# Output of a DFT surrogate for real and hypothetical materials (not first-principles results)

With ML-r2SCAN, we obtain for amorphous Te85Y15 oxynitride with 37% N (remark: a learned potential made the glass) a static dielectric constant of 20.3.
Calculations on a-Al2O3-CaO-TiO2 (26 mol% CaO and 11.4 mol% TiO2, balance Al2O3) with ML-r2SCAN (remark: a learned potential made the glass) yield a static dielectric constant of 9.8.